Estimated by a model fitted to DFT

Formula & Theory & Remark & W_sep [J m⁻²] \\
\hline
Rh(111) on MoSi2(101) (molybdenum disilicide structure) & ML-r2SCAN+rVV10 & this method has passed no lab check, and failed one on pairs that react & 4.68 \\
Fd-3m NdPt2(110) on Pm-3m SrHg(110) & ML-r2SCAN+rVV10 & - & 2.27 \\
PdCoO2(01-12) (R-3m)/Ni3B(010) (Pnma) junction & ML-r2SCAN+rVV10 & - & 2.97 \\
Ag(111) on Mo-ended Mo3Si(110) (A15 structure) & ML-r2SCAN+rVV10 & this method has passed no lab check, and failed one on pairs that react & 2.71 \\
P63/mmc K3As(10-11) on Fm-3m MgO(100) & ML-r2SCAN+rVV10 & - & 0.26 \\
YCu5(0001) (P6/mmm)/SrPd2(111) (Fd-3m) junction & ML-r2SCAN+rVV10 & - & 2.35 \\
LaPt2(110) (Fd-3m)/TaN(10-11) (P-62m) junction & ML-r2SCAN+rVV10 & - & 2.81 \\
Co2MnSn(111) (Fm-3m)/CdSe(10-10) (P63mc) junction & ML-r2SCAN+rVV10 & this method failed a lab check: work of separation & 1.86 \\
NbN(001)/Sc(0001) interface & ML-r2SCAN+rVV10 & this method has passed no lab check, and failed one on pairs that react & 3.19 \\
Nb3S4(10-10) (P63/m)/CsPbBr3(110) (Pm-3m) junction & ML-r2SCAN+rVV10 & this method failed a lab check: work of separation & 0.93 \\
Zr5Si3(0001) (P63/mcm)/Mg2Sn(111) (Fm-3m) junction & ML-r2SCAN+rVV10 & this method failed a lab check: work of separation & 2.5 \\
SnO(001) (P4/nmm)/Sr4As2O(001) (I4/mmm) junction & ML-r2SCAN+rVV10 & - & 0.35 \\
Ba3P4(110) (Fdd2)/ZnGa2O4(100) (Fd-3m) junction & ML-r2SCAN+rVV10 & - & 1.66 \\
Pnma YCuS2(001) on Fm-3m BaF2(111) & ML-r2SCAN+rVV10 & - & 0.35 \\
ZrRu(100) (Pm-3m)/PtS(001) (P42/mmc) junction & ML-r2SCAN+rVV10 & this method failed a lab check: work of separation & 4.05 \\
YPd3(110) (Pm-3m)/In(001) (I4/mmm) junction & ML-r2SCAN+rVV10 & - & 3.06 \\
Ga(111) (Cmce)/TiRu(110) (Pm-3m) junction & ML-r2SCAN+rVV10 & - & 3.42 \\
VN(100) (Fm-3m)/Ga2Te5(121) (I4/m) junction & ML-r2SCAN+rVV10 & this method failed a lab check: work of separation & 0.79 \\
TiSi(001)/Cu(001) interface & ML-r2SCAN+rVV10 & this method has passed no lab check, and failed one on pairs that react & 2.92 \\
CuAl2(101) (I4/mcm)/MgWO4(010) (P2/c) junction & ML-r2SCAN+rVV10 & this method failed a lab check: work of separation & 0.75 \\
Im-3m W(111) on P4/mmm K2PtCl4(100) & ML-r2SCAN+rVV10 & this method failed a lab check: work of separation & 0.75 \\
Bi4Se3(0001) (R-3m)/MoO2(101) (P42/mnm) junction & ML-r2SCAN+rVV10 & - & 0.75 \\
P4/mmm MnIr(110) on I4/mmm Pt2Si(101) & ML-r2SCAN+rVV10 & - & 3.7 \\
Ni3S2(21-31) (R32)/PbI2(0001) (P63mc) junction & ML-r2SCAN+rVV10 & this method failed a lab check: work of separation & 0.25 \\